Surrogate-model predictions for possibly hypothetical materials (not calculations):

## P32Se51Te8Zn9 glass
ML-r2SCAN+rVV10 results
remark: a learned potential made the glass
modulus of elasticity: 19.4 GPa

## tetragonal Cu2La3Ti (space group P4/mmm)
ML-r2SCAN results
incompressibility: 49.7 GPa

## InF3(01-12)/Bi2Sn2O7(110) heterojunction
ML-r2SCAN+rVV10 with HSE06 band edges results
valence-band edge of InF3 above that of Bi2Sn2O7: -3.37 eV

## K2NpPuSe4 (space group P2/m)
ML-HSE06 results
estimated energy band gap: 1.44 eV